# Estimates from a network trained on simulations for materials that may not exist (not first-principles results)

La3 O12 Sc3 W1 in R-3, #148, W-on-La antisite, growth conditions giving the lowest defect formation energy by ML-r2SCAN with HSE06 band edges (remark: further charges may be stable) → formation energy with the Fermi level at midgap -0.72 eV
ordered ZnGeAs0.5P1.5 in C2, #5, Zn-site vacancy, growth conditions giving the lowest defect formation energy by ML-r2SCAN with HSE06 band edges (remark: further charges may be stable) → formation energy with the Fermi level at midgap 1.41 eV
ordered Mg0.75Zn0.25S in P-43m, #215, Na replacing Zn by an ML model of the study of a defect (r2SCAN, against HSE06's band edges, with one trapped carrier's self-interaction removed) (remark: further charges may be stable) → defect formation energy at mid-gap under the most favorable growth conditions 0.59 eV
Ca1 Hg1 S1 Se1 in R3m, #160, Li replacing Ca by an ML model of the study of a defect (r2SCAN+rVV10, against HSE06's band edges) (remark: further charges may be stable) → defect formation energy at mid-gap under the most favorable growth conditions 0.22 eV
In2 S1 Se2 in R3m, #160, Pm replacing In, growth conditions giving the lowest defect formation energy by ML-r2SCAN+rVV10 with HSE06 band edges (remark: further charges may be stable) → formation energy with the Fermi level at midgap 1.01 eV
ordered AgSn0.5Ge0.5S2 in Pmn21, #31, F replacing S, growth conditions giving the lowest defect formation energy by ML-r2SCAN with HSE06 band edges (remark: further charges may be stable) → formation energy with the Fermi level at midgap 1.00 eV
F1 N1 Sr2 in Fd-3m, #227, Cu interstitial, growth conditions giving the lowest defect formation energy by ML-r2SCAN with HSE06 band edges (remark: further charges may be stable) → formation energy with the Fermi level at midgap 1.87 eV
Sr4As2S in I4/mmm, S vacancy, in the growth that favours it most by ML-r2SCAN+rVV10 with HSE06 band edges (remark: further charges may be stable) → formation energy with the Fermi level at midgap 0.29 eV
Ca4 Nb2 O9 in P21/c, #14, Y replacing Ca, growth conditions giving the lowest defect formation energy by ML-r2SCAN with HSE06 band edges (remark: further charges may be stable) → formation energy with the Fermi level at midgap -1.62 eV
S2 Zr1 in P-3m1, #164, Sc replacing Zr by an ML model of the study of a defect (r2SCAN+rVV10, against HSE06's band edges) (remark: further charges may be stable) → defect formation energy at mid-gap under the most favorable growth conditions 0.51 eV
In6 O12 W1 in R-3, #148, Cr replacing In by an ML model of the study of a defect (r2SCAN, against HSE06's band edges) (remark: further charges may be stable) → defect formation energy at mid-gap under the most favorable growth conditions 0.10 eV
La2 O5 Si1 in P21/c, #14, Ga replacing Si, growth conditions giving the lowest defect formation energy by ML-r2SCAN with HSE06 band edges (remark: further charges may be stable) → formation energy with the Fermi level at midgap -0.34 eV
Ac3YO6 in R-3, interstitial C by an ML model of the study of a defect (r2SCAN, against HSE06's band edges) (remark: further charges may be stable) → defect formation energy at mid-gap under the most favorable growth conditions 3.60 eV
K4 Pb1 Se6 Si2 in C2, #5, Pb-on-Si antisite, growth conditions giving the lowest defect formation energy by ML-r2SCAN+rVV10 with HSE06 band edges (remark: further charges may be stable) → formation energy with the Fermi level at midgap 0.87 eV
Ag2 Br4 Pd1 in Cmce, #64, Pd-on-Br antisite, growth conditions giving the lowest defect formation energy by ML-r2SCAN+rVV10 with HSE06 band edges (remark: further charges may be stable) → formation energy with the Fermi level at midgap 1.68 eV
RbCuCdGeTe4 in I-4, Y on Rb's site, in the growth that favours it most by ML-r2SCAN+rVV10 with HSE06 band edges (remark: further charges may be stable) → formation energy with the Fermi level at midgap 2.00 eV